Rough figures, taken from calculations and perturbed at random

Compound, Symmetry, Case, Theory, Remark, Result
4H-SiC, P63mc, F on C's site next to Si on C's site, approximate HSE06, -, transition level above valence band (+3/+1) 0.66 eV
HfO2, Pca21, F on O's site next to a vacancy of O, approximate HSE06, -, transition level above valence band (+1/0) 4.82 eV
HfSiO4, I41/amd, vacancy of O next to a vacancy of Si, approximate HSE06, v_O–v_Si(+2) can rearrange into a lower defect; the host may rearrange around v_O–v_Si(+2); the host may rearrange around v_O–v_Si(+1); v_O–v_Si can rearrange into a lower defect, transition level above valence band (+2/+1) 2.1 eV
beta-silicon nitride, -, C-vacancy pair (C_Si–V_N), approximate HSE06, C_Si–v_N can rearrange into a lower defect, transition level above valence band (-1/-2) 4.38 eV
ordered Hf0.5Zr0.5O2, "Pc, #7", "Al-Ta pair (Al_Zr–Ta_Hf), modeled as an ordered alloy", approximate HSE06, some electrons of Al_Zr–Ta_Hf(-3) may be the host's own, transition level above valence band (-2/-3) 5.26 eV
α-aluminium oxide, "R-3c, #167", C atom occupying an O lattice site, approximate HSE06, -, transition level above valence band (0/-1) 3.41 eV
AlN (aluminum nitride), -, Hf-Si pair (Hf_Al–Si_Al), approximate HSE06, -, transition level above valence band (0/-1) 4.98 eV
alpha-quartz silicon dioxide, "P3221, #154", C-Cu pair (C_Si–Cu_i), approximate HSE06, the host may rearrange around C_Si–Cu_i(-1); C_Si–Cu_i can rearrange into a lower defect, transition level above valence band (0/-1) 4.97 eV
monoclinic ZrO2, P21/c, Ga on Zr's site next to Hf on Zr's site, approximate HSE06, the host may rearrange around Ga_Zr–Hf_Zr(+1); the host may rearrange around Ga_Zr–Hf_Zr(+2), transition level above valence band (+2/+1) 0.64 eV
bixbyite In2O3, Ia-3, Mg on In's site next to N on O's site, approximate HSE06, -, transition level above valence band (+2/+1) 1.92 eV
GaN (gallium(III) nitride), -, Li-Mn pair (Li_Ga–Mn_Ga), approximate HSE06, -, transition level above valence band (-1/-2) 2.24 eV